Learned estimates of DFT results for known or invented materials (not first-principles results):

When the (211) facet of Rb2Pb2Se3 (I213) (from the bulk band edges) is calculated with ML-r2SCAN+rVV10, the ionization potential is 4.03 eV.
We ran ML-hybrid DFT (HSE06) on the (101) facet of perovskite BaHfS3 (from the bulk band edges) and found that its ionization potential is 6.11 eV.